Machine-learning estimates, not calculations

Task: estimate the ML-estimated DFT-HSE06 result for an As<sub>Zr</sub>-Al<sub>Hf</sub> pair in monoclinic hafnium zirconate (HfZrO<sub>4</sub>) in Pc (ordered alloy).
Answer: E<sub>b</sub> for neutral defects (positive means attraction) 3.25 eV